Estimates, from a fitted model

The room-temperature ML-estimated room-temperature thermal conductivity of Er₃NdS₆ comes to 0.9 W/(m K).
The room-temperature ML-estimated lattice parameter c of rhombohedral Sn₃Au₆Eu₂ (space group R-3c) comes to 1.03 nm.
The room-temperature ML-estimated enthalpy of formation of GaBa₂H₇ comes to -0.39 eV/atom.
The room-temperature ML-estimated static dielectric constant of SrBr₂O₆ comes to 8.1.